Learned estimates of DFT results for materials that may not exist.

We ran ML-hybrid DFT (HSE06) on Ba8P5H [I-4, No. 82] and found that its estimated E_g is 1.79 eV.